compound, symmetry, method, electron effective mass m* [m_e]
Na2AlGaTe4, Pmc21, ML-r2SCAN+rVV10, 0.36
RbMn2Tl3Hg2Cl12, P21, ML-r2SCAN+U+rVV10, 1.72
CaCrPuO6, P-31c, ML-r2SCAN meta-GGA, 10.8
AgTaCl6, R-3, ML-r2SCAN+rVV10, 2.07
N4H7AuO2, P21/c, ML-r2SCAN+rVV10, 1.19
Fr4Rb8Ga3Bi8Au9, R-3m, ML-r2SCAN+rVV10, 0.36
C28H22Cd3O20P4, P-1, ML-r2SCAN meta-GGA, 5.6
Cs2ZnPoGe2Pt, C2/m, ML-r2SCAN+rVV10, 0.50